Estimates, from a fitted model

Columns: ML-estimated forbidden gap [electronvolts]; ML-estimated compression modulus [GPa]; ML-estimated highest phonon frequency [cm-1]
Mn₂CoWO₆ is 2.2 144 774
CdGe₀.₉₉Sn₀.₀₁As₂ is 0.58 69 272
TaCoO₄ is 2.2 199 883
Rb2PdN2 (P-3m1) is 1.3 31.0 1134
NaTbSe₂ is 3.0 40.7 187
Rb₂SrP₂Se₆ is 2.8 18.9 456
CuClO3 is 3.3 25.6 1032
Sr₂NdGaCu₂O₇ is 1.7 112 650